Estimated by a model fitted to DFT

Within ML-estimated HSE06, N at a site normally held by Si paired with Pd on the Si sublattice at nearest-neighbour distance in diamond cubic Si (remark: shallow levels aren't counted) is found to have a CBM-referenced depth of ε(+1/0) of 0.72 eV.
Within ML-predicted HSE06, a nearest-neighbor pair of sulfur substituting for oxygen and sodium replacing a gallium atom in InGaZnO4 (space group P2/m) (an ordered alloy) (remark: shallow levels aren't counted) is found to have a +4/+2 level below the conduction band minimum of 2.02 eV.
A defect pair of a substitutional phosphorus impurity and vanadium in an interstitial position in diamond (carbon) was studied in ML-predicted hybrid DFT (HSE06) (remark: shallow levels aren't counted), where its (0/1-) acceptor level below the conduction band equals 0.14 eV.
Substitutional Mg on the Si site as a nearest neighbour of one Ni atom in an interstitial position in 4H-SiC was studied in estimated HSE06 (remark: shallow levels aren't counted), where its +1/0 level below the conduction band minimum equals 2.89 eV.
The N_O-O_i complex in low quartz (SiO2) was studied in ML-HSE06 (remark: shallow levels aren't counted), where its E_C − ε(+2/+1) equals 7.35 eV.
Within surrogate HSE06, a complex of Sc substituting for B and an Y atom occupying a B site in cubic BN (remark: shallow levels aren't counted) is found to have a transition level below conduction band (+2/+1) of 5.56 eV.
Within ML-HSE06, one Cd atom in place of a host Al atom adjacent to Ca occupying one Al site in α-Al2O3 (remark: shallow levels aren't counted) is found to have a E_C − ε(0/-1) of 6.94 eV.
Within ML-predicted HSE06, Cd at an Al site paired with a H interstitial in cubic AlAs (remark: shallow levels aren't counted) is found to have a transition level below conduction band (0/-2) of 0.47 eV.
The Ag_Hf-Ag_Hf pair in polar orthorhombic HfO2 was studied in estimated HSE06 (remark: shallow levels aren't counted), where its ε(-1/-2) measured down from the conduction band edge equals 5.03 eV.
Al on Si's site next to interstitial Na in hafnon, HfSiO4 was studied in surrogate HSE06 (remark: shallow levels aren't counted), where its charge transition level (+1/0) below the conduction band minimum equals 6.89 eV.
Interstitial Na next to interstitial vanadium (V, which isn't a vacancy) in bixbyite In2O3 (space group Ia-3) was studied in ML-HSE (remark: shallow levels aren't counted), where its (+3/+4) charge transition level below the CBM equals 0.94 eV.
Within ML-HSE06, substitutional indium on the gallium sublattice beside a Ba_Ga substitution in zinc-blende GaAs (remark: shallow levels aren't counted) is found to have a transition level below conduction band (0/-1) of 0.98 eV.
Within ML-HSE06, Al occupying one Si site with an extra Fe atom between lattice sites as its nearest neighbour in SiGe, ordered as zinc blende (the real alloy is random) (remark: shallow levels aren't counted) is found to have a CBM-referenced depth of ε(+1/0) of 1.08 eV.
A N interstitial beside a H atom at an interstitial site in wurtzite AlN was studied in surrogate HSE06 (remark: shallow levels aren't counted), where its distance of the 0/-2 level below the conduction band equals 1.33 eV.
The 1NN complex of substitutional N on the O site with S substituting for O in rutile TiO2 (space group P42/mnm) was studied in ML-HSE06 (remark: shallow levels aren't counted), where its +7/+5 transition level relative to the CBM (downward) equals 2 eV.
C at an interstitial site as a nearest neighbour of substitutional Nb on the Zr site in monoclinic ZrO2 was studied in ML-estimated HSE06 (remark: shallow levels aren't counted), where its transition level below conduction band (+5/+1) equals 2.59 eV.